A fitted model's guesses:

## CaNi3SiAl [P2/m, #10]
ML-r2SCAN meta-GGA results
colour CIELAB (L*): 78

## AlSiNiRh [P1, #1]
ML-r2SCAN meta-GGA results
colour CIELAB (L*): 75

## Ir9InAl2 [P4/mmm, #123]
ML-r2SCAN meta-GGA results
colour CIELAB (L*): 84

## Ru3ZnGaAl [P63/mmc, #194]
ML-r2SCAN meta-GGA results
colour CIELAB (L*): 82

## Y2PTe [I41/amd, #141]
ML-r2SCAN meta-GGA results
colour CIELAB (L*): 56

## La7CrBi8S8 [I4/mmm]
ML-r2SCAN meta-GGA results
colour CIELAB (L*): 66

## CaIr4In2Si4 [I-42m, #121]
ML-r2SCAN meta-GGA results
colour CIELAB (L*): 73

## Ce2CdCu5Pd2 [Pbcm, #57]
ML-r2SCAN meta-GGA results
colour CIELAB (L*): 78

## LuPt2Si2 [I4/mmm, #139]
ML-r2SCAN meta-GGA results
colour CIELAB (L*): 76

## Sc5Pd4Ag [P4/mmm]
ML-r2SCAN meta-GGA results
colour CIELAB (L*): 70

## YRh7Ge2 [I4/mmm, #139]
ML-r2SCAN meta-GGA results
colour CIELAB (L*): 80

## Sc2SiSe [P4/mmm, #123]
ML-r²SCAN+rVV10 results
colour CIELAB (L*): 70